| compound | space group | theory | bulk modulus K [GPa] |
|---|---|---|---|
| Ba-Gd-Ni-Pd compound Ba2GdNiPd2 | P41 | ML-DFT-r2SCAN | 40 |
| yttrium iridium telluride (Y4IrTe12) | Im-3m | ML-DFT-r2SCAN | 57 |
| Pm-Nd-Pd compound PmNdPd2 | Pm-3m | ML-DFT-r2SCAN | 86 |
| V-W-Os compound VW2Os | F-43m | ML-DFT-r2SCAN | 312 |
| LiGe4Sb4WO17 | P-1 | ML-r2SCAN+rVV10 | 53 |
| Ta-Sn compound Ta5Sn3 | I4/mcm | ML-DFT-PBEsol | 180 |
| YSc2Cu18Ge6 | P4/mmm | ML-DFT-r2SCAN | 130 |
| Zr-Pd-Pt-Zn compound ZrPdPtZn | I-4m2 | ML-DFT-r2SCAN | 177 |
| Mg5Fe4B6C10 | I23 | ML-DFT-r2SCAN | 156 |
| Mo2SCl2 | Cmcm | ML-r2SCAN+rVV10 | 37 |
| CaCr6Ge6 | Amm2 | ML-DFT-r2SCAN | 80 |
| beryllium gallium iridium sulfide (BeGa3Ir2S2) | P-4m2 | ML-DFT-r2SCAN | 120 |